Surrogate-model predictions for known or invented materials.

- C2/c Bi2Se3O10 (110) on a R-3c Ga2O3 (0001) substrate: ML-r2SCAN+rVV10 (remark: this method failed a lab check) work of interfacial separation 0.73 J/m2
- glassy Sb–Te (37 at.% Sb and 63 at.% Te): ML-hybrid DFT (HSE06) (remark: a learned potential made the glass) estimated band gap excluding tail states 1.17 eV
- monoclinic CsKNaZnH5 (space group P21/m): ML-DFT (r2SCAN) estimated bandgap energy 3.83 eV
- cubic MnTeF6 (space group Fm-3m), (100) surface, from the bulk band edges: ML-hybrid DFT (HSE06) VBM depth below vacuum 7.64 eV
- amorphous Hf54Lu25La21 oxide: ML-r2SCAN+rVV10 (remark: a learned potential made the glass) E 121 GPa
- tetragonal KIO4 (space group I41/a): ML-DFT (r2SCAN) total (electronic + ionic) dielectric constant 5.88
- In0.5625Al0.4375P/Si0.875Sn0.125 on Si(001): ML-HSE06 + spin-orbit coupling (remark: this method failed a lab check) conduction-band offset (Si0.875Sn0.125 minus In0.5625Al0.4375P) -0.27 eV
- tetragonal indium iron oxide (InFeO4) (space group P-421m): ML-DFT (r2SCAN) formation energy -1.35 eV/atom
- trigonal YSc3Al2MoC2 (space group P3m1), (0001) surface: ML-DFT (r2SCAN) workfunction 3.61 eV
- a-SiO2/a-HfO2 heterostructure with a ternary oxide interlayer of 75 cation% Lu and 25 cation% Mg: ML-DFT (r2SCAN) (remark: a learned potential made the glass; this method failed a lab check; the HfO2 is largely crystalline) ΔVth -0.264 V
- CdIn2P2Te (space group Imm2), (103) surface: ML-r2SCAN+rVV10 VBM depth below vacuum 5.44 eV
- Be (0001) on a SnO2 (101) substrate: ML-r2SCAN+rVV10 with HSE06 band edges Schottky barrier Φn -0.35 eV
- amorphous Ga95Al5 oxide: ML-hybrid DFT (HSE06) (remark: a learned potential made the glass) estimated band gap (tail states included) 4.10 eV
- tetragonal zirconium indium antimonide (Zr3In3Sb2) (space group I-4), (100) surface: ML-DFT (r2SCAN) specific surface energy 1.00 J/m2
- orthorhombic Yb(OH)2Br (space group Pnma): ML-hybrid DFT (HSE06) high-frequency relative permittivity 3.52
- orthorhombic Ga10Fe5PtRh18Se2 (space group Cmmm): ML-DFT (PBEsol) estimated bandgap energy 0.00 eV